compound & symmetry & system & functional & remark & defect formation energy ΔH$_D$,q (q = -1, E$_F$ = E$_V$) [eV] \\
\hline
Os$_2$Si$_3$ & Pbcn, No. 60 & $\mathrm{Co_{Si}}$ center, in the growth that favours it most & ML-r2SCAN with HSE06 band edges & further charges may be stable & 3.0 \\
As$_2$S$_2$Se & R$\bar{3}$m, No. 166 & $\mathrm{Se_{As}}$ center, in the growth that favours it most & ML-r2SCAN+rVV10 with HSE06 band edges & further charges may be stable & 1.5 \\
Mg2V2O7 & P21/c & interstitial H, in the growth that favours it most & ML-r2SCAN with HSE06 band edges & further charges may be stable & 5.9 \\
Ga$_3$AsTe$_3$ & Pmn2$_1$, No. 31 & $\mathrm{Fe_{Te}}$ center, in the growth that favours it most & ML-r2SCAN+rVV10 with HSE06 band edges & further charges may be stable & 2.0 \\
Bi$_2$TeS$_2$ & R$\bar{3}$m, No. 166 & $\mathrm{N_{S}}$ center, in the growth that favours it most & ML-r2SCAN+rVV10 with HSE06 band edges & further charges may be stable & 3.6 \\
CuSiSe2 & I-42d & Mg on Cu's site, in the growth that favours it most & ML-r2SCAN+rVV10 with HSE06 band edges & further charges may be stable & 3.4 \\
ordered AgInTe$_{0.5}$S$_{1.5}$ & C2, No. 5 & $\mathrm{I_{Te}}$ center, in the growth that favours it most & ML-r2SCAN with HSE06 band edges & further charges may be stable & 3.0 \\
Bi$_2$O$_2$(SeO$_3$) & Aem2, No. 39 & $\mathrm{F_{O}}$ center, in the growth that favours it most & ML-r2SCAN+rVV10 with HSE06 band edges & further charges may be stable & 3.8 \\
CsKAuF$_6$ & Cm, No. 8 & $\mathrm{F_{i}}$ center, in the growth that favours it most & ML-r2SCAN with HSE06 band edges & further charges may be stable & 2.9 \\
ZnTe$_2$ & P2$_1$/c, No. 14 & $\mathrm{Si_{Te}}$ center, in the growth that favours it most & ML-r2SCAN with HSE06 band edges & further charges may be stable & 2.8 \\
GaSbS$_3$ & Pnma, No. 62 & substitutional vanadium on the Ga site, in the growth that favours it most & ML-r2SCAN+rVV10 with HSE06 band edges & further charges may be stable & 2.3 \\
BeMgSn$_2$P$_4$ & I$\bar{4}$, No. 82 & $\mathrm{V_{Be}}$ center, in the growth that favours it most & ML-r2SCAN with HSE06 band edges & further charges may be stable & 3.2 \\